Formula	Symmetry	Theory	Result
YInSi2S6	Pna2_1, orthorhombic	ML-HSE06 hybrid DFT	ε_inf 5.35
Na23H(CN2)12	Cm	ML-r2SCAN meta-GGA	r2SCAN-calculated ε_inf 2.62
Sr3Cu2O4Br2	I4/mmm, tetragonal	ML-r2SCAN meta-GGA	r2SCAN-calculated ε_inf 4.95
K2ZrSnTe4	P2/c, monoclinic	ML-r2SCAN meta-GGA	r2SCAN-calculated ε_inf 10.9
Rb8GdYPd9S16	R-3m, rhombohedral	ML-HSE06, on the structure from B3LYP	optical dielectric constant ε∞ calculated with HSE06 5.36
ZnSiN2	Pna2_1, orthorhombic	ML-r2SCAN meta-GGA	ε_inf 4.75
Li5Cu3Ti4O12	C2/m, monoclinic	ML-r2SCAN+U	ε_inf 5.22
SrGa2Se4	Cccm	ML-r2SCAN and r2SCAN+rVV10	ε_inf 5.79
Ca2GaTaO6	P2_1/c, monoclinic	ML-r2SCANh	ε_inf 4.01
RbTeCN	Pnma, orthorhombic	ML-HSE06 hybrid DFT	ε_inf 3.12
BiCo2GaO5	C2/m, monoclinic	ML-HSE06 hybrid DFT	ε_inf 4.64
SrSb2O4	C2/m, monoclinic	ML-r2SCAN meta-GGA	r2SCAN-calculated ε_inf 4.02
Ba3Y8SnO16	Pnma, orthorhombic	ML-r2SCAN meta-GGA	r2SCAN-calculated ε_inf 4.26
CaNdAlO4	Cmcm, orthorhombic	ML-r2SCAN and r2SCAN+rVV10	ε_inf 3.92
CsVSe2	P-1, triclinic	ML-HSE06 hybrid DFT	ε_inf 4.99
Cs5SbTe4O4F26	P1	ML-HSE06 hybrid DFT	ε_inf 2.02